Learned estimates of DFT results for known or invented materials (not calculations):

Calculations on a Nb (111)/CaCd2As2 (0001) stack with ML-r2SCAN+rVV10 (remark: this method failed a lab check) yield a work of separation of 2.53 J/m². Calculations on an a-Ge0.8Ta0.2O2.1/InGaSb2 gate stack with ML-r2SCAN with hybrid band edges (remark: a learned potential made the glass; this method failed a lab check) yield an electron barrier of 2.00 eV. With ML-r2SCAN+rVV10, we obtain for glassy 60.1SiO2–25.9B2O3–14Al2O3 (mol%) (remark: a learned potential made the glass) a Young's modulus of 53 GPa. Calculations on the junction between KTaO3 and KSbO3 (substrate: LaScO3(001)) with an ML model of a dielectric-dependent hybrid+SOC (remark: this method failed a lab check) yield an electron barrier from the first layer into the second of -2.38 eV. With ML-r2SCAN with hybrid band edges, we obtain for an a-Ge0.9In0.1O1.95/GaN gate stack (remark: a learned potential made the glass; this method failed a lab check) an electron barrier of 0.45 eV. Calculations on the junction between Ga0.875Al0.125P and Ga0.375Al0.625P (substrate: AlAs0.1875P0.8125(001)) with ML-HSE06+SOC (remark: this method failed a lab check) yield a hole barrier from the first layer into the second of 0.32 eV. With ML-DFT (r2SCAN), we obtain for Pb1 Rh1 S1 Se1 (#129) (remark: without LO-TO splitting) a highest zone-center phonon frequency of 317 cm⁻¹. With ML-HSE06+SOC, we obtain for the junction between In0.75Ga0.25As0.5P0.5 and In0.9375Al0.0625As0.25P0.75 (substrate: In0.0625Ga0.9375As(001)) (remark: this method failed a lab check) an electron barrier from the first layer into the second of 0.12 eV. With ML-r2SCAN+rVV10 with HSE06 band edges, we obtain for Cmc21 Ge2ON2(100) on F-43m CdSe(110) a valence offset (film less substrate) of -1.51 eV. With ML-r2SCAN+rVV10, we obtain for glassy C67B23N10 (ρ = 2.802 g/cm³) (remark: a learned potential made the glass) a Young's modulus of 462 GPa. With ML-DFT (r2SCAN), we obtain for the (201) surface of Er4PSe3 (Cmmm) a work function of 2.62 eV. With ML-DFT (r2SCAN), we obtain for a single palladium impurity atom in fcc copper a heat of solution from its element of -0.33 eV.